According to ML-r2SCAN meta-GGA, Ag<sub>4</sub>UO<sub>4</sub>Te in P2<sub>1</sub>3 has a vibrational free energy at 1000 K of -418 meV/atom.
According to ML-r2SCAN+U, Co(HCO<sub>2</sub>)<sub>3</sub> in R3m has a vibrational free energy at 1000 K of -54 meV/atom.